ML estimates for known or invented materials (not calculations).

Calculations on Pm-3m Ca3BiN(100) on Fd-3m C(100), fit 4 with ML-r²SCAN+rVV10 with HSE06 band edges yield a valence offset (film less substrate) of 1.4 eV.
Calculations on the Sc3Zn2N3(114) surface [I4/mmm, #139] with ML-r2SCAN meta-GGA yield a surface energy of 1.2 J/m2.
With ML-r²SCAN+rVV10 with HSE06 band edges, we obtain for Ag(001) on InTaO4(−111) (wolframite structure) an electron barrier of 2.0 eV.
Calculations on the CoGa4(121) surface [I4/m, #87] with ML-RPBE yield an adsorption energy of H by RPBE of 0.0 eV.
With ML-r2SCAN meta-GGA, we obtain for a stack with a mixed oxide of gallium (50%) and scandium (50%) between amorphous SiO2 and amorphous HfO2 (remark: a learned potential made the glass; this method failed a lab check; the HfO2 is largely crystalline) a threshold shift of -0.03 V.
Calculations on CsHf2ZrTiN5 [R3m, #160] with ML-r²SCAN+rVV10 yield a plasma frequency of 3.9 eV.
With ML-r²SCAN+rVV10 with HSE06 band edges, we obtain for NaCl-type InTe(100) on a cubic CaTe(100) substrate (remark: this method failed a lab check) an electron barrier of 1.3 eV.
Calculations on the Y5Os4Ni10(201) surface [P4/mbm, #127] with ML-r2SCAN meta-GGA yield a work function of 3.7 eV.
Calculations on Bi2BeS4 [C2/m, #12] (at 300 K) with ML-r²SCAN+rVV10 yield an isotopically pure lattice thermal conductivity of 1.8 W/(m K).
With ML-r2SCAN meta-GGA, we obtain for Ca2Mg(CO3)3 [P31c] a mean electron effective mass of 2.0 m_e.
With ML-r²SCAN with HSE06 band edges, we obtain for I on O's site in BaZn2(AsO4)2 [P21/c] (remark: further charges may be stable) a transition level above valence band (0/-1) of 3.4 eV.
Calculations on Se vacancy in Cu2Se [P43212] with ML-r²SCAN with HSE06 band edges (remark: further charges may be stable) yield a transition level above valence band (0/-1) of 1.2 eV.
With ML-r2SCAN meta-GGA, we obtain for a neutral vacancy on the Mn sublattice in Hf3MnZr3Si2 [P-62m, #189] (Mn-rich) a formation energy of 1.7 eV.
With ML-r2SCAN meta-GGA, we obtain for a dilute Cu solute in Zr [P63/mmc] a heat of solution from its element of 0.6 eV.
Calculations on SmY3Ti2Sn2O14 [Pmmn] with ML-HSE06 hybrid DFT (remark: 4f levels left out) yield an estimated band gap of 4.5 eV.
With ML-r2SCAN meta-GGA, we obtain for Y3Bi [Pm-3n] a phonon-limited resistivity at 300 K of 72 μΩ cm.
Calculations on a (02-21)-oriented surface of Cs2W3O9(TeO3) [R3, #146] with ML-r2SCAN meta-GGA yield a surface energy of 0.5 J/m2.
With ML-r²SCAN+U, we obtain for Li2Fe(SeO4)2 [P2_1/c, #14] (at 300 K) an isotopically pure lattice thermal conductivity of 2.2 W/(m K).
With ML-r2SCAN meta-GGA, we obtain for HgGa2S4 [Fd-3m] a bulk modulus of 84 GPa.
With ML-HSE06+SOC, we obtain for the interface of AlP0.9375As0.0625 with GaP0.6875As0.3125, (001) orientation, at the in-plane lattice constant of GaAs (remark: this method failed a lab check) a hole barrier from the first layer into the second of -0.7 eV.
With ML-HSE06+SOC, we obtain for the interface of In0.6875Al0.3125As0.8125P0.1875 with Al0.5625Ga0.4375As0.375Sb0.625, (001) orientation, at the in-plane lattice constant of InP (remark: this method failed a lab check) a hole barrier from the first layer into the second of -0.5 eV.
Calculations on Rb2AgSbS4 [P2_1/c, #14] with ML-r²SCAN+rVV10 yield a hole mass of 2.0 m_e.
With ML-r2SCAN meta-GGA, we obtain for Sn/Pt site exchange in Pt3SnO8 [P2/m, #10] (charge: 0) an energy to exchange two nearby atoms of -0.1 eV.
With ML-r²SCAN with HSE06's shift, we obtain for amorphous La50Hf29Si21 oxynitride with 24% N (remark: a learned potential made the glass; this method failed a lab check) an estimated Tauc gap of 3.9 eV.
With ML-GW (G0W0@r²SCAN), we obtain for Ca2P2Se6 [R-3, #148] an estimated band gap of 3.8 eV.
Calculations on KP(SO4)2 [Pmmn, #59] with ML-r²SCAN+U and HSE06 yield a static dielectric constant of 5.6.
With ML-r²SCAN with HSE06 band edges, we obtain for a K-on-Ba substitution in Ba4Sb6O19 [I23, #197] (in the growth that favours it most) (remark: further charges may be stable) a formation energy with Fermi level in mid gap of 1.2 eV.
Calculations on a C-on-As substitution in ordered AlSb0.25As0.75 [P-43m, #215] with ML-HSE06 hybrid DFT (remark: further charges may be stable) yield a transition level above valence band (0/-1) of 0.1 eV.
Calculations on amorphous Si0.25Te0.6Se0.15 with an ML model of a learned potential yield a density of 4.3 g/cm³.
Calculations on amorphous Zr90Y10 oxide with ML-r²SCAN+rVV10 (remark: a learned potential made the glass) yield a Young's modulus of 138 GPa.
With ML-r²SCAN with HSE06's shift, we obtain for amorphous Si0.81Ta0.19O2.095 (remark: a learned potential made the glass; this method failed a lab check) an estimated Tauc gap of 5.6 eV.
Calculations on crystalline AlTc on a-HfO2 with ML-r2SCAN meta-GGA (remark: a learned potential made the glass) yield a unrelaxed work of separation of 2.4 J/m².